Surrogate-model predictions

Within ML-r2SCAN+rVV10, the rock-salt NbN(100)/cubic LaAlO<sub>3</sub>(110) interface (remark: this method failed a lab check: work of separation) is found to have a work of separation of 1.82 J/m².
the cubic Fe(110)/tetragonal TaO<sub>2</sub>(100) interface was studied in ML-r2SCAN+rVV10, where its work of separation equals 2.37 J/m².
the A15 Cr<sub>3</sub>Si(100)/orthorhombic Y<sub>3</sub>Ge<sub>5</sub>(001) interface was studied in ML-r2SCAN+rVV10, where its work of separation equals 2.82 J/m².
Im-3m Na(111) on Pm-3m CuAu3(111) was studied in ML-r2SCAN+rVV10, where its work of separation equals 1.55 J/m².
Within ML-r2SCAN+rVV10, Fm-3m Ag(111) on Pm-3m RuAl(111) is found to have a work of separation of 2.73 J/m².
Within ML-r2SCAN+rVV10, the monoclinic TaSe<sub>3</sub>(10-1)/hexagonal PdTe(0001) interface is found to have a work of separation of 0.44 J/m².
the cubic Pd<sub>3</sub>Sn(100)/hexagonal KSnAs(10-10) interface was studied in ML-r2SCAN+rVV10 (remark: this method failed a lab check: work of separation), where its work of separation equals 1.92 J/m².
the orthorhombic AlInN<sub>2</sub>(110) [wurtzite (10-10)]/yellow TlI(010) interface was studied in ML-r2SCAN+rVV10, where its work of separation equals 0.85 J/m².
the cubic FeRh(100)/β-Co(100) interface was studied in ML-r2SCAN+rVV10, where its work of separation equals 5.27 J/m².
the rutile-type IrO<sub>2</sub>(110)/anti-Ruddlesden-Popper Na<sub>4</sub>OI<sub>2</sub>(001) interface was studied in ML-r2SCAN+rVV10 (remark: this method failed a lab check: work of separation), where its work of separation equals 0.77 J/m².
Cmcm Pd3S(111) on Fm-3m Pb(111) was studied in ML-r2SCAN+rVV10, where its work of separation equals 2.42 J/m².
the cubic HfRu(100)/rhombohedral SmSI(0001) interface was studied in ML-r2SCAN+rVV10 (remark: this method failed a lab check: work of separation), where its work of separation equals 1.04 J/m².
I41md NbAs(103) on Fm-3m Ag(100) was studied in ML-r2SCAN+rVV10, where its work of separation equals 1.74 J/m².
Within ML-r2SCAN+rVV10, the hexagonal AlB<sub>2</sub>(0001)/antifluorite Na<sub>2</sub>Te(111) interface (remark: this method failed a lab check: work of separation) is found to have a work of separation of 0.43 J/m².
the orthorhombic La<sub>3</sub>TaO<sub>7</sub>(001)/tetragonal BaCu<sub>2</sub>O<sub>2</sub>(001) interface was studied in ML-r2SCAN+rVV10, where its work of separation equals 1.26 J/m².
Within ML-r2SCAN+rVV10, the orthorhombic BaPd(010)/cubic LuS(100) interface is found to have a work of separation of 0.61 J/m².
Within ML-r2SCAN+rVV10, the hexagonal NbB<sub>2</sub>(10-11)/orthorhombic FeSe<sub>2</sub>(001) interface (remark: this method failed a lab check: work of separation) is found to have a work of separation of 1.68 J/m².
Within ML-r2SCAN+rVV10, the trigonal Li<sub>2</sub>CeP<sub>2</sub>(0001)/trigonal BaMg<sub>2</sub>Sb<sub>2</sub>(0001) interface is found to have a work of separation of 0.65 J/m².
Pm-3m RuAl(100) on P6/mmm LaGa2(0001) was studied in ML-r2SCAN+rVV10, where its work of separation equals 4.88 J/m².
Within ML-r2SCAN+rVV10, the tetragonal PtS(110)/zircon-type YVO<sub>4</sub>(110) interface is found to have a work of separation of 0.68 J/m².
Within ML-r2SCAN+rVV10, the CaCu5-type ThIr<sub>5</sub>(0001)/trigonal CaCd<sub>2</sub>Sb<sub>2</sub>(10-11) interface (remark: this method failed a lab check: work of separation) is found to have a work of separation of 2.7 J/m².
Within ML-r2SCAN+rVV10, the monoclinic Ta<sub>6</sub>S(001)/Co2Si-type Ni<sub>2</sub>Ge(100) interface is found to have a work of separation of 4.5 J/m².
Pm-3m BaMoO3(111) on Fm-3m Pt(111) was studied in ML-r2SCAN+rVV10, where its work of separation equals 4.35 J/m².
the B2 TbZn(100)/hexagonal HfB<sub>2</sub>(11-20) interface was studied in ML-r2SCAN+rVV10, where its work of separation equals 3.6 J/m².